A fitted model's guesses for known or invented materials (not calculations).

## single-layer GaSe contacted by MoSi2 (110)
ML-r²SCAN+rVV10 with HSE06 band edges results
remark: this method failed a lab check
electron barrier: 0.62 eV

## single-layer MoS2 contacted by Hf (0001)
ML-r²SCAN+rVV10 with HSE06 band edges results
remark: this method failed a lab check
electron barrier: 0.88 eV

## single-layer α-In2Se3 (tetrahedral In down) contacted by Mo (111)
ML-r²SCAN+rVV10 with HSE06 band edges results
remark: this method failed a lab check
electron barrier: 0.39 eV

## monolayer WSSe (S side down) on NiSi2(110)
ML-r²SCAN+rVV10 with HSE06 band edges results
remark: this method failed a lab check
electron barrier: 0.87 eV

## single-layer MoSe2 contacted by TaSe2
ML-r²SCAN+rVV10 with HSE06 band edges results
remark: this method failed a lab check
electron barrier: 1.58 eV

## monolayer SnS2 on Cr(110)
ML-r²SCAN+rVV10 with HSE06 band edges results
remark: this method failed a lab check
electron barrier: 0.99 eV

## single-layer α-In2Se3 (tetrahedral In down) contacted by Bi (01-12)
ML-r²SCAN+rVV10 with HSE06 band edges results
remark: this method failed a lab check
electron barrier: 0.29 eV

## single-layer phosphorene contacted by As (01-12)
ML-r²SCAN+rVV10 with HSE06 band edges results
remark: this method failed a lab check
electron barrier: 0.61 eV

## single-layer phosphorene contacted by Ti3C2Cl2
ML-r²SCAN+rVV10 with HSE06 band edges results
remark: this method failed a lab check
electron barrier: 0.72 eV

## single-layer ZrSe2 contacted by Pt3Sn (111)
ML-r²SCAN+rVV10 with HSE06 band edges results
remark: this method failed a lab check
electron barrier: 0.33 eV

## single-layer α-In2Se3 (tetrahedral In down) contacted by HfTe2
ML-r²SCAN+rVV10 with HSE06 band edges results
remark: this method failed a lab check
electron barrier: 0.91 eV

## monolayer phosphorene on Sb(0001)
ML-r²SCAN+rVV10 with HSE06 band edges results
remark: this method failed a lab check
electron barrier: 0.54 eV

## single-layer antimonene contacted by NiSi2 (111)
ML-r²SCAN+rVV10 with HSE06 band edges results
remark: this method failed a lab check
electron barrier: 0.89 eV

## single-layer MoSSe (Se side down) contacted by TaN (100)
ML-r²SCAN+rVV10 with HSE06 band edges results
remark: this method failed a lab check
electron barrier: 0.45 eV

## single-layer WSe2 contacted by Ni (111)
ML-r²SCAN+rVV10 with HSE06 band edges results
remark: this method failed a lab check
electron barrier: 0.83 eV

## single-layer MoS2 contacted by Cd (0001)
ML-r²SCAN+rVV10 with HSE06 band edges results
remark: this method failed a lab check
electron barrier: 0.23 eV